Machine-learning estimates

We ran ML-r2SCAN on an amorphous SiO2/HfO2 gate stack with 50% Sc–50% Sn oxide dipole layer (remark: a learned potential made the glass; this method failed a lab check; the HfO2 is largely crystalline) and found that its threshold voltage shift ΔVth is -0.100 V. We ran ML-r2SCAN on an amorphous SiO2/HfO2 gate stack with 75% Sc–25% Te oxide dipole layer (remark: a learned potential made the glass; this method failed a lab check; the HfO2 is largely crystalline) and found that its threshold voltage shift ΔVth is -0.282 V. We ran ML-r2SCAN on the a-SiO2/a-HfO2 interface with Mg–W oxide interlayer (cation ratio 50:50, total cation dose 3.6×10¹⁴ cm⁻²) (remark: a learned potential made the glass; this method failed a lab check; the HfO2 is largely crystalline) and found that its threshold voltage shift ΔVth is -0.200 V. When an amorphous SiO2/HfO2 gate stack with 75% Ac–25% Sc oxide dipole layer is calculated with ML-r2SCAN (remark: a learned potential made the glass; this method failed a lab check; the HfO2 is largely crystalline), the threshold voltage shift ΔVth is -0.518 V. We ran ML-r2SCAN on an amorphous SiO2/HfO2 gate stack with 75% Ag–25% Lu oxide dipole layer (remark: a learned potential made the glass; this method failed a lab check; the HfO2 is largely crystalline) and found that its threshold voltage shift ΔVth is -0.870 V. We ran ML-r2SCAN on amorphous SiO2/HfO2 with an oxide layer of Hg, at 3.6×10¹⁴ cations/cm² (remark: a learned potential made the glass; this method failed a lab check; the HfO2 is largely crystalline) and found that its threshold voltage shift ΔVth is -0.661 V. When the a-SiO2/a-HfO2 interface with Gd–La oxide interlayer (cation ratio 50:50, total cation dose 3.6×10¹⁴ cm⁻²) is calculated with ML-r2SCAN (remark: a learned potential made the glass; this method failed a lab check; the HfO2 is largely crystalline), the threshold voltage shift ΔVth is -0.561 V. When an amorphous SiO2/HfO2 gate stack with 75% B–25% Na oxide dipole layer is calculated with ML-r2SCAN (remark: a learned potential made the glass; this method failed a lab check; the HfO2 is largely crystalline), the threshold voltage shift ΔVth is -0.791 V. We ran ML-r2SCAN on an amorphous SiO2/HfO2 gate stack with 75% Dy–25% Pr oxide dipole layer (remark: a learned potential made the glass; this method failed a lab check; the HfO2 is largely crystalline) and found that its threshold voltage shift ΔVth is -0.449 V. We ran ML-r2SCAN on amorphous SiO2/HfO2 with an oxide layer of 75% Lu and 25% U (remark: a learned potential made the glass; this method failed a lab check; the HfO2 is largely crystalline) and found that its threshold voltage shift ΔVth is -0.138 V. When an amorphous SiO2/HfO2 gate stack with 75% Gd–25% Pb oxide dipole layer is calculated with ML-r2SCAN (remark: a learned potential made the glass; this method failed a lab check; the HfO2 is largely crystalline), the threshold voltage shift ΔVth is -0.594 V. We ran ML-r2SCAN on an amorphous SiO2/HfO2 gate stack with 75% Gd–25% Mo oxide dipole layer (remark: a learned potential made the glass; this method failed a lab check; the HfO2 is largely crystalline) and found that its threshold voltage shift ΔVth is -0.335 V. We ran ML-r2SCAN on an amorphous SiO2/HfO2 gate stack with 75% La–25% Ti oxide dipole layer (remark: a learned potential made the glass; this method failed a lab check; the HfO2 is largely crystalline) and found that its threshold voltage shift ΔVth is -0.496 V. We ran ML-r2SCAN on an amorphous SiO2/HfO2 gate stack with 75% Be–25% Sr oxide dipole layer (remark: a learned potential made the glass; this method failed a lab check; the HfO2 is largely crystalline) and found that its threshold voltage shift ΔVth is -0.315 V. When amorphous SiO2/HfO2 with an oxide layer of 75% Sr and 25% Tm is calculated with ML-r2SCAN (remark: a learned potential made the glass; this method failed a lab check; the HfO2 is largely crystalline), the threshold voltage shift ΔVth is -0.974 V. We ran ML-r2SCAN on an amorphous SiO2/HfO2 gate stack with 75% Mo–25% Sn oxide dipole layer (remark: a learned potential made the glass; this method failed a lab check; the HfO2 is largely crystalline) and found that its threshold voltage shift ΔVth is -0.230 V.